Estimated by a model fitted to DFT

{"compound": "baddeleyite (ZrO2)", "system": "W_Zr-Ni_i pair", "method": "ML-estimated HSE06", "binding energy at E_F = mid-gap [eV]": -0.06}
{"compound": "InGaZnO4", "space_group": "P2/m", "system": "complex of substitutional La on the Ga sublattice and a Zn atom occupying an In site, an ordered alloy", "method": "ML-predicted HSE06", "remark": "shallow levels aren't counted", "transition level above valence band (+2/+1) [eV]": 0}
{"compound": "rock-salt MgO", "system": "nearest-neighbor pair of the magnesium vacancy and chlorine at an oxygen site", "method": "ML-HSE06", "remark": "shallow levels aren't counted", "thermodynamic charge transition level (+1/0) from the valence band [eV]": 0.72}
{"compound": "Hf0.5Zr0.5O2 in hafnia's polar orthorhombic form, with Hf and Zr in alternate (001) planes", "system": "P_Zr-Ti_Hf complex", "method": "estimated HSE06", "stabilization energy of the pair in P_Zr(+1) + Ti_Hf(0) → P_Zr–Ti_Hf(+1) [eV]": 0.41}
{"compound": "anatase TiO2", "system": "strontium substituting for titanium paired with strontium at a titanium site", "method": "ML-estimated HSE06", "neutral binding energy [eV]": 0.76}
{"compound": "diamond cubic Si", "space_group": "Fd-3m", "system": "complex of Au substituting for Si and Pt at a Si site", "method": "estimated HSE06", "binding energy associated with Au_Si(-1) + Pt_Si(0) → Au_Si–Pt_Si(-1) [eV]": 1.59}
{"compound": "α-quartz GeO2", "system": "nearest-neighbour configuration of Li substituting for Ge and Si substituting for Ge", "method": "ML-predicted HSE06", "remark": "shallow levels aren't counted", "transition level above valence band (0/-1) [eV]": 1.83}
{"compound": "cubic Sc2O3", "space_group": "Ia-3", "system": "nearest-neighbor pair of a Ga_Sc substitution and F on the O site", "method": "surrogate HSE06", "binding energy of the pair in charge state -1 [eV]": 1.12}
{"compound": "bulk 2H-MoS2", "system": "-2 state of mobile interstitial O", "method": "surrogate r2SCAN", "hopping barrier for long-range diffusion [eV]": 1.59}
{"compound": "In0.5Ga0.5As, with In and Ga in alternate (001) planes (the real alloy is mostly random)", "system": "Nb_Ga-O_As pair", "method": "ML-estimated HSE06", "stabilization energy of the pair in Nb_Ga(0) + O_As(+1) → Nb_Ga–O_As(+1) [eV]": 0.57}
{"compound": "α-quartz SiO2", "space_group": "P3221", "system": "complex of a single Sn atom replacing Si and N at an interstitial site at nearest-neighbour separation", "method": "surrogate HSE06", "energy lowering upon pairing, Sn_Si(0) + N_i(-1) → Sn_Si–N_i(-1) [eV]": 0.67}
{"compound": "polar orthorhombic HfO2", "system": "nearest-neighbour configuration of the Si-on-Hf substitution and an extra Li atom between lattice sites", "method": "surrogate HSE06", "binding energy associated with Si_Hf(+1) + Li_i(+1) → Si_Hf–Li_i(+2) [eV]": 0.62}
{"compound": "4H-SiC", "system": "P_Si-Y_Si pair", "method": "ML-HSE06", "remark": "shallow levels aren't counted", "+1/0 thermodynamic level (from VBM) [eV]": 0.42}
{"compound": "ordered zinc-blende Si₀.₅Ge₀.₅", "system": "interstitial vanadium diffusion, triply positive", "method": "ML-r2SCAN meta-GGA", "migration barrier [eV]": 1.34}
{"compound": "bulk 2H-WS2", "system": "Te_S substitutional defect and Ca occupying one W site on neighbouring sites", "method": "estimated HSE06", "energy gain upon Ca_W(-1) + Te_S(0) → Ca_W–Te_S(-1) [eV]": 0.34}
{"compound": "β-Si3N4", "system": "C on Si's site next to interstitial Mn", "method": "surrogate HSE06", "binding energy of the complex formed via C_Si(0) + Mn_i(0) → C_Si–Mn_i(0) [eV]": 2.15}
{"compound": "zinc-blende ZnTe", "system": "substitutional Sc on the Zn site immediately neighbouring substitutional Al on the Zn site", "method": "surrogate HSE06", "remark": "shallow levels aren't counted", "thermodynamic charge transition level (+2/0) from the valence band [eV]": 1.67}
{"compound": "BeO", "space_group": "P63mc", "system": "+5 state of Sb on interstitial sites, wurtzite", "method": "ML-r2SCAN", "kinetic barrier to long-range diffusion [eV]": 4.07}
{"compound": "garnet Y3Al5O12", "system": "interstitial Sn [+4]", "method": "ML-r2SCAN", "diffusion barrier [eV]": 1.67}
{"compound": "La2O3", "space_group": "P-3m1", "system": "diffusing Zr interstitials carrying total charge +2, hexagonal", "method": "ML-r2SCAN", "migration enthalpy [eV]": 1.62}
{"compound": "zinc-blende GaAs", "system": "nearest-neighbor pair of W in place of one Ga atom and Sb substituting for Ga", "method": "ML-HSE06", "pair binding energy (Sb_Ga(+2) + W_Ga(0) → Sb_Ga–W_Ga(+2)) [eV]": 0.13}
{"compound": "alpha-SnO", "space_group": "P4/nmm", "system": "sodium atom occupying a tin site next to a manganese atom at an interstitial site", "method": "estimated HSE06", "remark": "shallow levels aren't counted", "+2/+1 ionization level above the VBM [eV]": 0.49}
{"compound": "α-Al2O3", "system": "complex of a F interstitial and an extra, interstitial K atom", "method": "ML-predicted HSE06", "remark": "shallow levels aren't counted", "energy of the +1/0 transition above the valence band top [eV]": 1.46}
{"compound": "cubic CeO2", "system": "C on O's site next to Sc on Ce's site", "method": "estimated HSE06", "remark": "shallow levels aren't counted", "-2/-3 level relative to the VBM [eV]": 3.08}
{"compound": "rock-salt TaC", "system": "O(Ta) diffusing via V(Ta)", "method": "estimated r2SCAN", "migration enthalpy [eV]": 4.91}
{"compound": "β-Ga2O3", "system": "first-neighbour pair formed by the Be_Ga substitutional defect and the C-on-Ga substitution", "method": "ML-estimated HSE06", "remark": "shallow levels aren't counted", "+2/+1 ionization level above the VBM [eV]": 0.58}
{"compound": "rhombohedral LaAlO3", "system": "F_O-Nb_La complex", "method": "ML-estimated HSE06", "binding energy with the Fermi level at the conduction band's bottom [eV]": 0.34}
{"compound": "bulk 2H-WSe2", "system": "single P atom replacing W in the first coordination shell of Zn substituting for W", "method": "ML-predicted HSE06", "remark": "shallow levels aren't counted", "transition level below conduction band (-2/-3) [eV]": 0.28}
{"compound": "antiferrodistortive SrTiO3", "system": "Be substituting for Sr paired with In on the Ti site", "method": "surrogate HSE06", "charge-conserving binding energy for Be_Sr(0) + In_Ti(-1) → Be_Sr–In_Ti(-1) [eV]": 0.1}
{"compound": "wurtzite GaN", "space_group": "P63mc", "system": "substitutional sulfur on the nitrogen sublattice paired with substitutional titanium on the gallium sublattice", "method": "ML-predicted HSE06", "binding energy (attraction positive) for S_N(+1) + Ti_Ga(+1) → S_N–Ti_Ga(+2) [eV]": -0.55}
{"compound": "h-BN", "system": "chlorine atom at an interstitial site beside magnesium on the boron site", "method": "ML-estimated HSE06", "remark": "shallow levels aren't counted", "transition level above valence band (0/-2) [eV]": 4.48}
{"compound": "wurtzite AlN", "space_group": "P63mc", "system": "nearest-neighbor pair of a Na interstitial and an O_N substitution", "method": "ML-HSE06", "complex binding energy, O_N(+1) + Na_i(+1) → O_N–Na_i(+2) [eV]": -0.67}